orthorhombic In1 La1 Pt2 (Amm2) by ML-DFT (r2SCAN) -> plasma frequency 3.99 eV
titanium containing dissolved arsenic at 700 kelvin by ML-DFT (r2SCAN) -> free energy of segregation to grain boundaries -0.46 eV
orthorhombic Co2 Mn1 Mo2 Sc2 Y1 (Immm) by ML-DFT (r2SCAN) -> plasma frequency 2.70 eV
orthorhombic Al1 O6 Y3 (Cmc2$_1$), Al/Y site exchange, charge: 0 by ML-DFT (r2SCAN) -> energy to exchange two nearby atoms 2.86 eV
monoclinic scandium tantalate (ScTaO$_4$) (P2/c), F replacing O, in the growth that favours it most by ML-r²SCAN with HSE06 band edges (remark: further charges may be stable) -> formation energy with Fermi level in mid gap -0.86 eV
monoclinic Ca1 O6 Pu1 Sr2 (P2$_1$/c), temperature: 300 by ML-DFT (r2SCAN) -> mean lattice thermal conductivity with one isotope of each element at 300 K by the Boltzmann equation in r2SCAN 2.82 W/(m K)
tetragonal Ba1 Pt2 Se3 (P4$_1$2$_1$2) by an ML model of a calculation of effective masses (r²SCAN on HSE06's structure, without spin-orbit coupling) -> mean hole mass 1.19 mₑ
monoclinic magnesium tungstate (MgWO$_4$) (P2/c), (101) face, from the bulk band edges by ML-hybrid DFT (HSE06) -> ionization potential 7.86 eV
Nb$_3$Ga$_2$–Si(001) interface, with Y segregation by ML-DFT (r2SCAN) -> interface energy 0.58 J/m²
orthorhombic Cs1 Cu2 Se4 V1 (Ama2), antisite Cu on the vanadium sublattice, in the growth that favours it most by ML-r²SCAN with HSE06 band edges (remark: further charges may be stable) -> formation energy with Fermi level in mid gap 0.99 eV
tetragonal Ca1 S4 Tb2 (I$\bar{4}$2d), Er replacing Tb, in the growth that favours it most by ML-r²SCAN with HSE06 band edges (remark: further charges may be stable) -> formation energy with Fermi level in mid gap 0.09 eV
cubic Bi1 Cu1 Mn3 (Pm$\bar{3}$m), $\mathrm{Cu_{i}}$ migration, path: the easiest by ML-r²SCAN on a learned potential's paths -> migration barrier 0.30 eV
hexagonal YSi$_2$(10$\bar{1}$1) grown on orthorhombic P(010) by ML-r²SCAN+rVV10 (remark: this method failed a lab check) -> work of separation 0.56 J/m²
(310)-oriented cubic Ca1 Nb1 O3 surface (Pm$\bar{3}$m) by ML-DFT (r2SCAN) -> surface energy 1.19 J/m2
trigonal Ba9 Sb2 Te6 (P$\bar{3}$1m) by ML-r²SCAN+rVV10 -> electron effective mass 0.46 m_e
monoclinic Cu1 S5 Y6 (C2/m) by ML-DFT (PBEsol) -> shear modulus 53 GPa
orthorhombic Nb2 O10 Ti1 U1 (Fddd), Nb/U site exchange, charge: 0 by ML-DFT (r2SCAN) -> energy to exchange two nearby atoms 1.46 eV
RhHf2Ga2 (Fddd) by ML-DFT (r2SCAN) -> plasma frequency 2.63 eV
Ag2PtF6 (R-3) by ML-r²SCAN and r²SCAN+rVV10 -> static dielectric constant 6.09
monoclinic Ba6 P3 Te1 (P2$_1$/c) by ML-hybrid DFT (HSE06) -> predicted band gap 0.00 eV
rhombohedral Au1 Bi1 S2 (R$\bar{3}$m) by ML-r²SCAN+rVV10 (remark: without LO-TO splitting) -> highest zone-center phonon 394 cm-1
GdB2 on GaAs(001) by ML-r²SCAN with HSE06 band edges (remark: this method failed a lab check; 4f levels left out) -> electron barrier 0.35 eV
amorphous Sb25Se36Te29S10 by ML-r²SCAN with HSE06's shift (remark: a learned potential made the glass; this method failed a lab check) -> predicted Tauc gap 0.86 eV
rhombohedral F1 La3 O4 (R$\bar{3}$m) by ML-DFT (r2SCAN) -> shear modulus 44.8 GPa